ML-r²SCAN predicts that a (10-12) slab of NiVTe in No. 164 has a surface energy of 0.61 J/m2.